Surrogate-model predictions

Calculations on Mg on Si's site next to interstitial Be in β-Si3N4 with ML-estimated HSE06 yield an equilibrium binding energy at mid-gap of 3.4 eV.

Calculations on Li on Cu's site next to interstitial N in cuprite Cu2O with ML-estimated HSE06 yield a binding energy (attraction positive) for Li_Cu(0) + N_i(+1) → Li_Cu–N_i(+1) of 0.66 eV.

Calculations on Sc on Hf's site next to interstitial Mn in Hf0.5Zr0.5O2 in hafnia's polar orthorhombic form, with Hf and Zr in alternate (001) planes with ML-estimated HSE06 yield a binding energy of the +5 complex of 1.17 eV.

With estimated HSE06, we obtain for I in place of one Te atom next to a Cu_i interstitial in zinc-blende CdTe a complex binding energy, I_Te(+1) + Cu_i(+1) → I_Te–Cu_i(+2) of -0.27 eV.

Calculations on a single Se atom replacing P immediately neighbouring a vacancy left by a missing Ga atom in zinc-blende GaP (space group F-43m) with ML-HSE06 yield a binding energy (positive if they attract) (between neutral defects) of 2.78 eV.

With ML-estimated HSE06, we obtain for a single Al atom replacing Si next to substitutional Al on the Si site in 4H-SiC a binding energy (positive if they attract) (Fermi level at the conduction band's bottom) of -0.52 eV.

With ML-estimated HSE06, we obtain for the first-neighbour pair formed by Cd on the Si sublattice and the Ag-on-Si substitution in alpha-quartz SiO2 a binding energy of the neutral pair of 1.83 eV.

With ML-estimated HSE06, we obtain for an extra Na atom between lattice sites with Se at a site normally held by Si as its nearest neighbour in silicon a E_B (neutral) of 0.57 eV.